Formula	Space group	Theory	E$_{surf}$ [J m-2]
(0001) Te$_{16}$Pd$_3$Au$_3$ surface	R-3	ML-r2SCAN+rVV10	0.37
(130) Pt$_3$Sm$_2$Ge$_5$ surface	Ibam	ML-r2SCAN meta-GGA	1.02